Estimates, from a fitted model

For each compound: ML-estimated enthalpy of formation ΔH_f [eV/at.]; ML-estimated volume per atom [Å³/atom]; ML-estimated characteristic Debye temperature [kelvin]; ML-estimated melting point [K]; ML-estimated shear modulus [GPa]
Zn3Rb6GeSe4O16 = -1.64 17.10 264 1000 18.6
Y0.2Sc0.8H1.92 = -0.71 9.82 632 1400 62
Ca9N9NbNi2 = -1.02 15.85 452 1800 49.5
Sc3N (Pnma) = -1.11 18.07 466 1900 53
C3F5HK = -1.53 13.12 225 390 5.6
Se15Os4 = -0.27 22.3 192 1000 22.2
Ho2SeSF2 = -3.26 19.03 301 1800 46.5
GaCu = -0.13 14.09 344 760 49.2
FeI3 (R-3) = -0.29 35.2 121 630 8.1
Ta2Ca = 0.11 22.2 223 1900 41.0
NdIO = -2.98 25.3 203 1700 23.1
TaH2N (I-4) = -0.43 8.30 364 1000 54
TlO3 = -0.38 13.35 235 790 26.1
Bi4CO8 = -1.34 14.85 235 1200 27.5
Sr2SiSn2O8 = -2.74 13.73 427 1900 50
CrBr = -0.68 22.9 181 1100 12.4
Zr8Ge20O19 = -1.86 16.17 360 1400 44.5
Ni2Ti = -0.37 12.41 440 1500 82
V2PtO7 = -1.76 12.94 351 1200 35.8
PdRb2Br4 = -1.41 37.0 131 740 6.4
CeGe2Rh2 = -0.91 17.93 300 1800 62
Ni3Ti3TbPF26 = -3.10 13.65 336 800 22.5
Co2Na3As3 = -0.41 19.49 259 1100 22.2
NbPF8 = -2.84 15.92 182 310 6.4